All results below come from a machine-learned surrogate that estimates what the named method would give; none is a calculation or measurement. Some random noise has been added.

For Ti(0001) deposited over 5.3 atoms of C per square nanometre on Ga-terminated 211 MAX-type Ti2GaC(0001) (remark: this method has passed no lab check, and failed one on pairs that react), we find the ML-predicted r²SCAN+rVV10 relaxed adhesion energy (work per area to split the interface, minimized over which surface keeps the impurity) to be about 3.90 J m⁻².
At the ML-predicted r²SCAN+rVV10 level, the relaxed film-substrate work of separation for the In(101)-on-N-terminated TaN(0001) (tungsten carbide type) interface carrying an amount of Cl equivalent to 1.00 ML (remark: this method has passed no lab check, and failed one on pairs that react) is 0.4 J m⁻².
For Ir(111) on K2NiF4-type Sr2TiO4(001) with O at 0.46 monolayer coverage where the two meet (remark: this method failed a lab check: a work of adhesion's change between two substrates), the ML-predicted r²SCAN+rVV10 relaxed work of separation is 0.79 J m⁻².
ML-predicted r²SCAN+rVV10 puts the work of separation (relaxed, with the impurity staying on whichever surface gives the lower energy) for a layer of Fe(110) on a substrate of Co-terminated FeSi-type CoSi(111) with N at 0.78 monolayer coverage sandwiched between them (remark: this method has passed no lab check, and failed one on pairs that react) at 1.8 J m⁻².
